Surrogate-model predictions

[ML-estimated r2SCAN+rVV10] film of hexagonal molybdenum ditelluride (0001) on orthorhombic ruthenium diarsenide (010): work of separation per unit area = 0.4 J m-2
[ML-estimated r2SCAN+rVV10] film of cubic aluminum phosphide (100) on rhombohedral NaHoS₂(101̄4): work of separation per unit area = 1.1 J m-2